Values estimated by a neural network

We ran ML-r²SCAN+rVV10 on ML SnS2 supported on Au(111) and found that its unrelaxed work of separation W_sep is 0.62 J/m².
When ML SnO supported on Pd(100) is calculated with ML-r²SCAN+rVV10, the unrelaxed work of separation W_sep is 2.52 J/m².
We ran ML-r²SCAN+rVV10 on ML HfS2 supported on Ta(110) and found that its unrelaxed work of separation W_sep is 2.54 J/m².
We ran ML-r²SCAN+rVV10 on monolayer PdSe2 on Ir(111) and found that its unrelaxed work of separation W_sep is 2.70 J/m².